Compound & Space group & System & Theory & Remark & Result \\
\hline
Cu2Ge2O7 & Imma, No. 74 & - & ML-r2SCAN meta-GGA & - & estimated band gap 0.60 eV \\
Ga (010)/YAlO3 (100) & - & - & ML-r²SCAN+rVV10 with HSE06 band edges & - & electron barrier 3.08 eV \\
cubic KZnF3 (110) on top of rhombohedral LiPb (01-12) & - & - & ML-r²SCAN+rVV10 & this method failed a lab check & work of separation 0.94 J/m² \\
C32H28N2S4 & P-1 & (02-1) surface, from the bulk band edges & ML-r2SCAN meta-GGA & - & ionization potential 4.89 eV \\
junction between InxGa1−xN (x = 0.125) and AlxGa1−xN (x = 0.125), strained to In0.0625Ga0.9375N (0001) & - & - & ML-HSE06 + SOC & this method failed a lab check & electron barrier from the first layer into the second 0.47 eV \\
junction between CdxMg1−xS (x = 0.9375) and InxGa1−xP (x = 0.5), strained to In0.8125Ga0.1875P (001) & - & - & ML-HSE06 + SOC & this method failed a lab check & hole barrier from the first layer into the second -1.03 eV \\
Al2Te2Se & Cmc21 & Ge on Al's site & an ML model of the study of a defect (r²SCAN+rVV10, against HSE06's band edges, with one trapped carrier's self-interaction removed) & further charges may be stable & defect's formation energy in mid-gap, under the growth that favours it 0.88 eV \\
Li (110)/Zr-terminated SrZrO3 (101) & - & - & ML-r²SCAN+rVV10 & this method failed a lab check & work of separation 1.20 J/m² \\
tetragonal PbTiO3 (210)/Li2SrO2 (001) [Immm] heterojunction & - & - & ML-r²SCAN+rVV10 with HSE06 band edges & - & valence offset (film less substrate) 0.54 eV \\
Ca2HfS4 & Cmmm, No. 65 & antisite calcium on the sulfur sublattice (Ca_S), in the growth limit that most favours this defect & ML-r²SCAN+rVV10 with HSE06 band edges & further charges may be stable & formation energy with Fermi level in mid gap 1.43 eV \\
AuAlF8 & C2/m, No. 12 & - & ML-r²SCAN+rVV10 & - & electron effective mass 4.5 m_e \\
amorphous Si47Al26Hf21Ti6 oxide & - & - & ML-r²SCAN+rVV10 & a learned potential made the glass & Young's modulus 91 GPa \\
Cl solute in hcp Co at 550 K & - & - & ML-r2SCAN meta-GGA & - & free energy of segregation to grain boundaries -1.12 eV \\
La3OsBr3 & P21/m & - & ML-r²SCAN+rVV10 & - & shear modulus 15.6 GPa \\
ThSc3P4 & Cmmm, No. 65 & - & ML-r²SCAN+rVV10 & - & bulk modulus 107 GPa \\
Si34.4Al6.5O20.1N39 glass & - & - & ML-r²SCAN+rVV10 & a learned potential made the glass & density 2.92 g/cm³ \\